Note: every value here is a machine-learned estimate of the named method's result; none was calculated or measured. Some random noise has been added.

[ML-HSE06] The pair stabilization energy (energy saved by combining two neutral defects into a neutral complex) for an extra Hf atom between lattice sites in the first coordination shell of an interstitial Al atom in Sc2O3 (Ia-3) is about -0.48 eV.
The ML-HSE06 interstitial trapping energy for the complex formed when the W interstitial joins the ZnV cluster in germanium (remark: all defects neutral) is 2.80 eV.
Evaluating the binding energy (cost of moving the two defects far apart, all species neutral) for a pair of adjacent defects in Si comprising a single Na interstitial and a substitutional Te atom with ML-HSE06 gives about 0.3 eV.
Evaluating the pairwise binding energy for a defect pair in Ge with a single B interstitial next to Na substituting for Ge (remark: all defects neutral) with ML-HSE06 gives 4.0 eV.
Going by ML-HSE06, the neutral-interstitial binding energy for interstitial Ru trapped by a cluster of four Be substituted next to a vacancy in silicon should be 2.9 eV.
The ML-r2SCAN prediction for the interface segregation energy (referenced to the dopant inside the semiconductor, negative if the best interface site attracts it) of the YGa2/Si(001) interface with the Fe_i defect (remark: an idealized interface) is -2.19 eV.
In this work, the segregation energy (best interface site versus semiconductor bulk, negative values favour pile-up) for interstitial F at the interface of Ge(110) with an overlayer of ScNi2 (remark: an idealized interface) at the ML-r2SCAN level is -2.19 eV.
Note on one Ta atom in place of a host Ge atom and the N_Ge substitutional defect on neighbouring sites in germanium: neutral-pair binding energy (positive when the pair is more stable than its separate neutral parts) with ML-HSE06 is about 2.8 eV.
With the ML-r2SCAN functional, the dopant segregation energy (best interface site relative to the semiconductor interior, negative if the interface is preferred) for an interstitial Na atom at the interface between RuZn3 (relaxed from COD 7007706) and Si(001) (remark: an idealized interface) works out to about -2.57 eV.
For a single B interstitial at the interface of SiGe3(001) with an overlayer of amorphous ZrO1.71N0.19 (remark: an idealized interface; a learned potential made the glass), ML-r2SCAN gives the solute segregation energy (energy with the dopant at its preferred interface site less that with it in the semiconductor) as -3.9 eV.
Question: For Si containing an extra vanadium atom between lattice sites attached to a vacancy decorated with four P on adjacent substitutional sites, what is the interstitial detachment energy (cost of moving the added interstitial far from the cluster, all species neutral) in ML-HSE06? Answer: about 2.4 eV.
As for the Ti interstitial at the Si(001) face beneath a layer of HfGe2 (remark: an idealized interface), the segregation energy per atom (most stable interface position minus a position inside the semiconductor) with ML-r2SCAN comes out at -1.21 eV.
ML-HSE06 binding energy (drop in energy from two distant neutral defects to one neutral pair) for the 1NN complex of the Ag_Si substitutional defect with an extra Mn atom between lattice sites in SiGe (F-43m): 1.82 eV.
For reference, the ML-r2SCAN work of separation after relaxation for an interface holding O at an areal density of 3.8 nm^-2 between Au(001) and rock salt-type NaCl(110) (remark: not checked against measurements) is 0.1 J/m².
The separation energy per unit area (after relaxation, impurity kept on the side that minimizes the energy) for a layer of Ag(001) on a substrate of quartz-type SiO2(0001) with C at a dose of 7.8e14 cm^-2 sandwiched between them (remark: this method failed a lab check: a work of adhesion's change between two substrates), according to ML-r2SCAN+rVV10, is 0.5 J/m2.
For the neutral-interstitial binding energy for the defect in silicon made by adding an extra Ta atom between lattice sites to a vacancy decorated with three Bi on adjacent substitutional sites, the ML-HSE06 value is 1.6 eV.
